Estimates from a network trained on simulations for known or invented materials:

ZnCO3 in R-3c, interstitial Cu / ML-HSE06 (remark: further charges may be stable) / (−1/0) acceptor level above the valence band: 4.9 eV